Estimates for ideal, clean interfaces

Within ML-r²SCAN+rVV10, the Sr$_2$Nb$_5$O$_9$(001) [P4/mmm]/Y$_5$Ge$_3$(10-10) [P6$_3$/mcm] interface is found to have a work of separation per unit area of 2.31 J/m2. the TbAs(100) [Fm-3m]/TaN(11-20) [P-62m] interface was studied in ML-r²SCAN+rVV10, where its work of separation per unit area equals 1.35 J/m2. Within ML-r²SCAN+rVV10, the GaN(11-20) [P6$_3$mc]/CsS(011) [Immm] interface is found to have a work of separation per unit area of 0.53 J/m2. Within ML-r²SCAN+rVV10, Imm2 Cu2SnTe3(010) on Cmcm LaRh(111) is found to have a work of separation per unit area of 1.83 J/m2. Within ML-r²SCAN+rVV10, the BaNbO$_3$(100) [Pm-3m]/Na(100) [Im-3m] interface is found to have a work of separation per unit area of 1.01 J/m2. the TiAl(110) [P4/mmm]/MoO$_2$(010) [P2$_1$/c] interface was studied in ML-r²SCAN+rVV10, where its work of separation per unit area equals 2.91 J/m2. the FePt(001) [P4/mmm]/GaN(11-20) [P6$_3$mc] interface was studied in ML-r²SCAN+rVV10 (remark: this method failed a lab check: work of separation), where its work of separation per unit area equals 2.87 J/m2. P-3m1 Ta2C(0001) on Fdd2 Y3Ge5(001) was studied in ML-r²SCAN+rVV10, where its work of separation per unit area equals 3.59 J/m2. Within ML-r²SCAN+rVV10, the Ta$_5$N$_6$(0001) [P6$_3$/mcm]/Ag$_3$Sn(100) [Pmmn] interface is found to have a work of separation per unit area of 2.17 J/m2. Within ML-r²SCAN+rVV10, the Pd$_3$Sn(111) [Pm-3m]/Sc$_2$C(0001) [P-3m1] interface is found to have a work of separation per unit area of 3.48 J/m2. Within ML-r²SCAN+rVV10, Ce(001) on Pt-ended PtCoO$_2$(0001) (delafossite structure) (remark: this method has passed no lab check, and failed one on pairs that react) is found to have an interface separation energy of 5.7 J/m2. the Ba$_2$MgWO$_6$(111) [Fm-3m]/Ho$_2$O$_2$Se(0001) [P-3m1] interface was studied in ML-r²SCAN+rVV10, where its work of separation per unit area equals 1 J/m2. Within ML-r²SCAN+rVV10, I-42m Cu2CdSnTe4(001) on Fm-3m AgCl(100) is found to have a work of separation per unit area of 0.46 J/m2. Within ML-r²SCAN+rVV10, the NbRu(101) [P4/mmm]/Hf$_5$Te$_4$(100) [I4/m] interface is found to have a work of separation per unit area of 1.81 J/m2. Within ML-r²SCAN+rVV10, the C(0001) [P6$_3$/mmc]/MoP(10-11) [P-6m2] interface is found to have a work of separation per unit area of 0.59 J/m2. Within ML-r²SCAN+rVV10, Cmcm HfSi2(021) on R-3 BiI3(01-12) (remark: this method failed a lab check: work of separation) is found to have a work of separation per unit area of 0.62 J/m2.